Machine-learning estimates, not calculations

Q: What does surrogate r2SCAN+rVV10 give for the CuAu-I-type MnPt(101)/trigonal Ti2O(10-10) interface?
A: The work of interfacial separation is 4.22 J/m^2.

Q: What does surrogate r2SCAN+rVV10 give for the tetragonal TiGa3(001)/rhombohedral NaHF2(01-12) interface (remark: this method failed a lab check: work of separation)?
A: The work of interfacial separation is 0.62 J/m^2.

Q: What does surrogate r2SCAN+rVV10 give for Im-3m Ta(110) on Pm-3m ScRh3(111)?
A: The work of interfacial separation is 5.13 J/m^2.

Task: estimate the surrogate r2SCAN+rVV10 result for the cubic BaMoO3(100)/CsCl-type TiTc(100) interface.
Answer: work of interfacial separation 3.22 J/m^2

Q: What does surrogate r2SCAN+rVV10 give for P42/nmc HfO2(100) on F-43m BN(110)?
A: The work of interfacial separation is 2.56 J/m^2.

Q: What does surrogate r2SCAN+rVV10 give for the ζ-Fe2N-type W2C(010)/orthorhombic ZnSb(100) interface (remark: this method failed a lab check: work of separation)?
A: The work of interfacial separation is 2.37 J/m^2.

Task: estimate the surrogate r2SCAN+rVV10 result for the Co2Si-type Ni2Ge(001)/tetragonal Ba4As2O(001) interface (remark: this method failed a lab check: work of separation).
Answer: work of interfacial separation 1.74 J/m^2

Q: What does surrogate r2SCAN+rVV10 give for the rhombohedral SrSn2As2(0001)/cubic AuZn(111) interface?
A: The work of interfacial separation is 1.13 J/m^2.

Task: estimate the surrogate r2SCAN+rVV10 result for the hexagonal Ta2AlC(0001)/L12-ordered CuAu3(110) interface.
Answer: work of interfacial separation 4.07 J/m^2

Q: What does surrogate r2SCAN+rVV10 give for the tetragonal TaP(001)/scheelite ZrGeO4(001) interface (remark: this method failed a lab check: work of separation)?
A: The work of interfacial separation is 3.28 J/m^2.

Q: What does surrogate r2SCAN+rVV10 give for the triclinic Mg2V2O7(010)/rhombohedral LaAlO3(10-14) interface?
A: The work of interfacial separation is 1.37 J/m^2.

Q: What does surrogate r2SCAN+rVV10 give for I-42d CuInSe2(110) on Pm-3m SrTiO3(100)?
A: The work of interfacial separation is 0.65 J/m^2.

Q: What does surrogate r2SCAN+rVV10 give for Cu(001) on fluorite-type PbF2(111) (remark: this method failed a lab check: a work of adhesion's change between two substrates)?
A: The work of separation (WoS) is 0.73 J/m^2.

Task: estimate the surrogate r2SCAN+rVV10 result for Pm-3m RuAl(111) on Pmn21 Cu2MgSiS4(010) (remark: this method failed a lab check: work of separation).
Answer: work of interfacial separation 1.97 J/m^2

Task: estimate the surrogate r2SCAN+rVV10 result for the B2 NdHg(111)/rhombohedral LaAlO3(0001) interface (remark: this method failed a lab check: work of separation).
Answer: work of interfacial separation 1.42 J/m^2

Task: estimate the surrogate r2SCAN+rVV10 result for the tetragonal SrMoO4(001)/cubic antiperovskite Sr3BiN(110) interface.
Answer: work of interfacial separation 0.65 J/m^2